B2GeO5 (Cc) by ML-hybrid DFT (HSE06) => estimated bandgap 6.7 eV